Properties predicted by machine learning (not calculations)

WFe7Al12Si10 (R3) by ML-r2SCAN meta-GGA => incompressibility 156 GPa
Cd0.5625Zn0.4375Se/In0.75Al0.25As0.8125P0.1875, pseudomorphic on Hg0.25Mg0.75Se(001) by ML-HSE06 with spin–orbit coupling (remark: this method failed a lab check) => conduction band lineup (In0.75Al0.25As0.8125P0.1875 measured from Zn0.4375Cd0.5625Se) 0.04 eV
amorphous B2O3 on AlGaAs2 by ML-r²SCAN with hybrid band edges (remark: a learned potential made the glass; this method failed a lab check) => conduction band lineup (B2O3 measured from AlGaAs2) 3.38 eV
CaPaF6 (No. 150) by ML-r2SCAN meta-GGA => high-frequency dielectric constant ε_∞ (r2SCAN) 2.56
Pb2Mn3O8 (C2/m) by ML-r²SCAN+U+rVV10 => E_form -1.73 eV atom⁻¹
amorphous Si47Co39Y14 oxide by ML-r²SCAN+rVV10 (remark: a learned potential made the glass) => energy of formation -2.72 eV atom⁻¹
Zn2GeSb3Pd12 (No. 12) by ML-r2SCAN meta-GGA => modulus of elasticity in shear 35.5 GPa
Sb(0001) on SnO2-ended BaSnO3(001) (cubic perovskite structure) by ML-r²SCAN+rVV10 with HSE06 band edges => E_c − E_F at the interface 0.13 eV
rock-salt KI(100)/TiSi2-type RuAl2(111) interface by ML-r²SCAN+rVV10 with HSE06 band edges => valence band lineup (KI measured from RuAl2) -3.43 eV
a-Te0.67Si0.12Se0.12Ge0.09 by ML-r2SCAN meta-GGA (remark: a learned potential made the glass) => dielectric constant κ (static) 19.7
Sc6Co5Al (No. 65) by ML-r2SCAN meta-GGA => incompressibility 96 GPa
Nd2CuTiO6 (No. 2), neutral vacancy on the Nd sublattice (V_Nd), Nd-rich by ML-r2SCAN meta-GGA => defect formation enthalpy ΔH_f 11.23 eV
Sr20Pd4Au3 (No. 11) by ML-r2SCAN meta-GGA => incompressibility 18.8 GPa
indium phosphide (No. 216), Ru interstitial (Ru_i), Δμ at the growth limit of lowest defect ΔH_f by ML-r²SCAN+rVV10 with HSE06 band edges (remark: further charges may be stable) => ΔH_f (E_F = E_VBM + E_g/2) 3.32 eV
ML h-BN on a TiTe2 electrode by ML-r²SCAN+rVV10 with HSE06 band edges (remark: this method failed a lab check) => E_c − E_F at the interface 3.83 eV
Pd3Ag2Si2 (No. 166) by ML-HSE06 hybrid DFT => predicted VBM–CBM gap 0.00 eV